Predictions of a model fitted to DFT for known or invented materials:

orthorhombic HfInGe (010) surface in #63
functional: an ML model of the study of adsorption in HSE06 (starting from r²SCAN+rVV10's structures)
ΔE_ads(CO) at the HSE06 level: -0.73 eV